Task: estimate the ML-r2SCAN+rVV10 result for CuAlCl4 (space group Pna21, orthorhombic).
Answer: effective mass of electrons 0.4 m0

Task: estimate the ML-r2SCAN+rVV10 result for C6H11Cl5OZr (space group C2/m, monoclinic).
Answer: effective mass of electrons 15 m0

Q: What does ML-r2SCAN give for Cs2K2RuO4 (space group C2/m, monoclinic)?
A: The static k value is 10.

Task: estimate the ML-r2SCAN result for the O_Te–Te_O double antisite in Rb2PbTe3O12 (space group P21, monoclinic) (charge: 0).
Answer: ΔE for site exchange of a nearby atom pair 7.4 eV

Task: estimate the ML-r2SCAN result for a FeSb3O6(10-10) slab (space group P63/mmc, hexagonal).
Answer: valence band maximum below the vacuum level 5.5 eV

Q: What does ML-HSE06 give for S on the Br site (SBr) in RbTmBr4 (space group C2/c, monoclinic) (remark: further charges may be stable; 4f levels left out)?
A: The trap level E_t − E_v (0/-) is 1.9 eV.

Q: What does ML-r2SCAN give for Y12Co6Zn (space group Im-3, cubic)?
A: The plasma energy is 1.4 eV.

Q: What does ML-r2SCAN give for a La8Au2C(1 3 0) slab (space group C2/m, monoclinic)?
A: The energy of adsorption of HCOO (r²SCAN meta-GGA) is -3.9 eV.

Task: estimate the ML-G0W0 with spin-orbit coupling result for K4SnSe4 (space group Pnma).
Answer: estimated band gap 3.6 eV

Q: What does ML-r2SCAN+rVV10 give for C16H11N5O2 (space group P-1, triclinic)?
A: The effective mass of electrons is 7 m0.

Task: estimate the ML-r2SCAN on a learned potential's paths result for v_{Zn} migration in Sr6ZnOs2O12 (space group C2/m, monoclinic) (ion charge: 2, path: the easiest).
Answer: activation barrier for hopping 2.2 eV

Q: What does ML-r2SCAN give for NbFe2Rh3 (space group P4/nmm, tetragonal)?
A: The modulus of rigidity (G) is 85 GPa.

Task: estimate the ML-HSE06 + SOC result for the interface of SiSn (Sn content 6.25%) with Zn0.25Cd0.1875Mg0.5625S, coherently strained to (110)-oriented Hg0.3125Zn0.6875Se (remark: this method failed a lab check).
Answer: conduction band offset of Zn0.25Cd0.1875Mg0.5625S with respect to Si0.9375Sn0.0625 0.3 eV

Q: What does ML-r2SCAN give for an ordered Mg0.4Cd0.2Zn0.4Se(1 0 0) slab (space group I-4m2, tetragonal)?
A: The γ_surf is 0.5 J/m².

Q: What does ML-r2SCAN with HSE06 band edges give for Nb on Se's site in TcAsSe (space group P21/c) (in the growth that favours it most) (remark: further charges may be stable)?
A: The defect formation energy E^f for a mid-gap Fermi level is 2.8 eV.

Q: What does ML-r2SCAN0 give for Cs2PbF6 (space group P-3m1, trigonal) (remark: without LO-TO splitting)?
A: The highest Γ-point phonon frequency is 531 1/cm.

Task: estimate the ML-r2SCAN+U result for RaNi2Sn2O7 (space group C2/m, monoclinic).
Answer: hole effective mass m_p* 4 m0

Q: What does ML-r2SCAN give for a Ta5Ir3Au7(0 1 0) slab (space group Cmcm, orthorhombic)?
A: The work function is 4.7 eV.

Task: estimate the ML-r2SCAN result for crystalline HfZr on an Al2O3 substrate (remark: a learned potential made the glass).
Answer: W_sep (unrelaxed) 4.0 J/m²

Task: estimate the ML-r2SCAN result for a neutral missing P atom (VP) in Ce6Ni6P17 (space group I-43m, cubic) (P-rich limit).
Answer: defect formation energy 1.6 eV

Task: estimate the ML-HSE06 + SOC result for In0.4375Ga0.5625As/In0.1875Al0.8125As on In0.8125Ga0.1875P(110) (remark: this method failed a lab check).
Answer: conduction band offset of In0.1875Al0.8125As with respect to In0.4375Ga0.5625As 0.7 eV

Task: estimate the ML-r2SCAN with HSE06 band edges result for YNi3 in contact with 3C-SiC(110) (remark: this method failed a lab check).
Answer: n-type SBH 0.6 eV

Q: What does ML-r2SCAN with HSE06's shift give for amorphous Mg48Zr33Hf10Ni9 oxide (remark: a learned potential made the glass; this method failed a lab check)?
A: The estimated Tauc-plot optical bandgap is 5.0 eV.

Q: What does an ML model of the study of adsorption in HSE06+D4 (starting from r2SCAN's structures) give for a Nb12Ni6Mo12C13(1 0 1) slab (space group I4/mmm, tetragonal)?
A: The ΔE_ads of N (HSE06-D4) is -2.1 eV.

Task: estimate the ML-HSE06 + SOC result for the interface of InSb with InAlAs (In content 75%), coherently strained to (001)-oriented GaAs (remark: this method failed a lab check).
Answer: conduction band offset of In0.75Al0.25As with respect to InSb 0.1 eV

Task: estimate the ML-r2SCAN+rVV10 with HSE06 band edges result for 1L-α-In2Se3 (tetrahedral In down) supported on Ag(100) (remark: this method failed a lab check).
Answer: n-type SBH 0.1 eV

Task: estimate the ML-r2SCAN+rVV10 with HSE06 band edges result for the BeO(10−10)–Cr(110) interface.
Answer: n-type SBH 5.0 eV

Task: estimate the ML-r2SCAN+rVV10 result for ZrO2(101) [P42/nmc] with a RuAs2(010) [Pnnm] overlayer (remark: this method failed a lab check).
Answer: interfacial work of separation 0.7 J/m²

Q: What does ML-r2SCAN+rVV10 give for Cmc21 Bi2SiO5(100) on P63mc GaN(11-20) (remark: this method failed a lab check)?
A: The interfacial work of separation is 2.7 J/m².

Task: estimate the ML-r2SCAN+rVV10 with HSE06 band edges result for 1L-MoSi2N4 supported on Cd(10-10) (remark: this method failed a lab check).
Answer: n-type SBH 0.3 eV

Task: estimate the ML-r2SCAN+rVV10 result for an Al2S3(0001) slab (space group P-3m1, trigonal).
Answer: valence band maximum below the vacuum level 7.1 eV

Q: What does ML-PBEsol give for SrCa4NiRh (space group Fmmm)?
A: The modulus of rigidity (G) is 14 GPa.